All results below come from a machine-learned surrogate that estimates what the named method would give; none is a calculation or measurement. Some random noise has been added.

With exchange and correlation described by ML-predicted r2SCAN+rVV10, the interfacial work of separation (both surfaces relaxed, impurity retained by the one that binds it more strongly) for the Ta(110)/ZrN(001) (rock salt structure) junction incorporating 5.7 atoms of N per square nanometre (remark: this method has passed no lab check, and failed one on pairs that react) is 2.5 J/m².
ML-predicted r2SCAN | a layer of V(110) on a substrate of YOF(0001) (rhombohedral oxyfluoride structure) with Si at an areal density of 2.0 nm^-2 sandwiched between them (remark: not checked against measurements) | relaxed interfacial work of separation | 0.76 J/m²
The interfacial work of separation for an interface holding a sheet density of 4.3e14 H atoms per cm² between Pt(001) and SrF2(111) (fluorite structure) (remark: this method failed a lab check: a work of adhesion's change between two substrates), according to ML-predicted r2SCAN+rVV10, is 0.5 J/m².
Modelling a film of Na(110) on SnO(001) (litharge structure) with 7.0 atoms of Al per square nanometre at the interface (remark: this method failed a lab check: a work of adhesion's change between two substrates) with ML-predicted r2SCAN+rVV10, one finds that the work of separation (relaxed separated slabs minus the joined interface, per unit area, with the impurity on its preferred side) is 0.3 J/m2.
ML-predicted r2SCAN+rVV10 puts the film-substrate work of separation (including relaxation, with the impurity remaining on the surface where it is more stable) for Au(001) on TiSi(110) (FeB structure) with Zr at a dose of 9.9e14 cm^-2 where the two meet (remark: this method has passed no lab check, and failed one on pairs that react) at about 3.5 J/m².
